Provenance: each value below was estimated by a machine-learned model emulating the named method, and none was calculated or measured. Some random noise has been added.

Density functional theory with estimated r2SCAN puts the interfacial segregation energy (energy at the preferred interface site, taking the semiconductor interior as zero) for the Zr_i defect sitting between the NiGe film and the SiGe(110) surface (remark: an idealized interface) at -2.7 eV.
For the Be-on-Si substitution at the interface between YIn3 and Si(001) (remark: an idealized interface), we find the estimated r2SCAN segregation energy to be about -1.79 eV.
We report the estimated r2SCAN relaxed adhesion energy (work per area to split the interface, minimized over which surface keeps the impurity) for the Ir(111)/BaO-ended cubic perovskite-type BaSnO3(001) interface after the addition of an amount of F equivalent to 0.56 ML (remark: not checked against measurements) as about 1.03 J/m2.
At the estimated HSE06 level, the pairing energy (isolated neutral defects minus neutral pair, positive if bound) for an added Pd atom on top of the layer paired with Hf at a site normally held by Te at nearest-neighbour distance in monolayer MoTe2 is 2.26 eV.
The entry for the Nb interstitial located at the Si(110)/Pt (fcc) boundary (remark: an idealized interface) records the estimated r2SCAN segregation energy (energy change on moving the dopant from inside the semiconductor to its most stable interface site) as -1.83 eV.
For a system consisting of one Nb atom in an interstitial position attached to a vacancy with three Zn on neighbouring lattice sites in Ge, the estimated HSE06 interstitial trapping energy (energy before capture minus energy after, neutral charge states throughout) is about 1.9 eV.
Q: What is the estimated HSE06 cumulative binding energy for a cluster of one Ge and one S substituted next to a vacancy in silicon (remark: all defects neutral)? A: 3.3 eV.
The estimated r2SCAN functional places the work of adhesion (energy per area to part the interface into relaxed surfaces, leaving the impurity where the energy is lower) for N-ended antiperovskite-type Ti3AlN(001) covered first with 14.1 atoms of C per square nanometre and then with Ba(110) (remark: not checked against measurements) at 2.7 J/m².
The binding energy (neutral pair relative to its separate neutral parts, positive if bound) that estimated HSE06 assigns to an interstitial Cr atom immediately neighbouring interstitial C in WSe2 (P63/mmc) is 0.6 eV.
Evaluating the pair binding strength (energy by which the neutral pair lies below its separate neutral constituents) for W substituting for B next to substitutional Y on the B site in bulk hexagonal BN with estimated HSE06 gives about 1.6 eV.
In the estimated HSE06 description of an adsorbed Ni atom paired with Ni on the W sublattice at nearest-neighbour distance in monolayer WSe2, the binding energy (cost of moving the two defects far apart, all species neutral) is 2.86 eV.
The table lists the estimated r2SCAN+rVV10 relaxed separation work for the In(101)/Sr-ended cubic perovskite-type SrVO3(001) stack with 2.7e14 atoms/cm² of Ti between the layers (remark: this method has passed no lab check, and failed one on pairs that react) as 1.1 J/m2.
The estimated HSE06 result for the defect binding energy (pair and separate parts all uncharged, positive means bound) of a pair of adjacent defects in rhombohedral LaAlO3 comprising a single Pt interstitial and the Fe interstitial is about 0.70 eV.
If you need the pair binding energy (neutral charge states, negative if unbound) for the C-on-Ge substitution adjacent to one N atom in an interstitial position in SiGe, ordered as zinc blende (the real alloy is random), estimated HSE06 gives about 1.67 eV.
According to estimated r2SCAN+rVV10, the relaxed separation energy per unit area for the W(110)/TiC(001) (rock salt structure) interface after the addition of 9.5 atoms/nm² of N (remark: this method has passed no lab check, and failed one on pairs that react) equals 2.13 J/m².
